| Compound | Symmetry | System | Functional | Total energy change on exchanging the positions of two nearby atoms [eV] |
|---|---|---|---|---|
| strontium indium silicide SrIn2Si | R-3m | pair of In_Si and Si_In antisite defects, charge: 0 | ML-r2SCAN | 0.37 |
| La4ScAg | P4/mmm | La and Ag on each other's sites, charge: 0 | ML-r2SCAN | 0.96 |
| FeLiSb | P4/nmm | Li and Fe on each other's sites, charge: 0 | ML-r2SCAN | 0.79 |
| barium indium oxide Ba3In4O9 | R32 | pair of Ba_In and In_Ba antisite defects, charge: 0 | ML-r2SCAN | 2.43 |